Estimates for ideal, clean interfaces

We ran ML-r2SCAN+rVV10 on α-Mg3Sb2(0001) on top of ilmenite-type CaSnO3(0001) and found that its interfacial work of separation is 1.1 J/m².

We ran ML-r2SCAN+rVV10 on orthorhombic HfSi(001) on top of hexagonal ZnS(0001)A (remark: this method failed a lab check: work of separation) and found that its interfacial work of separation is 1.4 J/m².

When L10 MnPt(110) on top of hexagonal Zr5Si3(10-10) is calculated with ML-r2SCAN+rVV10, the interfacial work of separation is 3.7 J/m².

We ran ML-r2SCAN+rVV10 on cubic Laves phase ZrW2(111) on top of orthorhombic W2C(010) and found that its interfacial work of separation is 5.7 J/m².

When orthorhombic NaAlF4(010) on top of SiO2(110) (I-42d) is calculated with ML-r2SCAN+rVV10, the interfacial work of separation is 0.9 J/m².

When P42/mnm MoO2(100) on Pmmm KAuO2(011) is calculated with ML-r2SCAN+rVV10 (remark: this method failed a lab check: work of separation), the interfacial work of separation is 0.5 J/m².

We ran ML-r2SCAN+rVV10 on the B-terminated HfB2(0001)/La(001) interface (remark: this method has passed no lab check, and failed one on pairs that react) and found that its interfacial work of separation is 4.4 J/m².

We ran ML-r2SCAN+rVV10 on rhombohedral PdCoO2(01-12) on top of fcc Pt(111) and found that its interfacial work of separation is 2.4 J/m².

We ran ML-r2SCAN+rVV10 on Fd-3m MgCu2(111) on P21/c MoO2(100) and found that its interfacial work of separation is 1.9 J/m².

When cubic YH2(111) on top of cubic HoTl(100) is calculated with ML-r2SCAN+rVV10, the interfacial work of separation is 1.6 J/m².

When rhombohedral NaRhO2(10-14) on top of tetragonal AgGaSe2(101) is calculated with ML-r2SCAN+rVV10, the interfacial work of separation is 1.1 J/m².

We ran ML-r2SCAN+rVV10 on Pm-3m Cu3Au(110) on F-43m ZrCoBi(110) (remark: this method failed a lab check: work of separation) and found that its interfacial work of separation is 2.3 J/m².

When orthorhombic Na2PtO2(011) on top of orthorhombic GeSe(100) is calculated with ML-r2SCAN+rVV10, the interfacial work of separation is 0.5 J/m².

When trigonal SiTe2(0001) on top of face-centered cubic Ag(111) is calculated with ML-r2SCAN+rVV10, the interfacial work of separation is 1.2 J/m².

When L12 HfIr3(111) on top of cubic Laves phase ZrW2(111) is calculated with ML-r2SCAN+rVV10, the interfacial work of separation is 6 J/m².

When tetragonal WB(001) on top of cubic MgAu(111) is calculated with ML-r2SCAN+rVV10, the interfacial work of separation is 2.4 J/m².